LiHg5Cl11 (#12) | ML-HSE06 hybrid DFT | electronic permittivity 3.58
Cs2SOF4 (#69) | ML-r2SCAN meta-GGA | electronic permittivity 2.23
C6H18Si2Te (#15) | ML-HSE06 hybrid DFT | electronic permittivity 2.87
cadmium selenide (#216) | ML-r2SCAN and r2SCAN+rVV10 | electronic permittivity 6.56
rubidium tetrafluoroferrate(III) (#13) | ML-HSE06 hybrid DFT | electronic permittivity 2.26
ordered ZnTe0.125Se0.875 (#216) | ML-HSE06 hybrid DFT | electronic permittivity 6.30
ZrZn16Ge15As8P24 (#1) | ML-r2SCAN meta-GGA | electronic permittivity by r2SCAN 11.2
Mg6Sn5P12 (#217) | ML-HSE06 hybrid DFT | electronic permittivity 8.8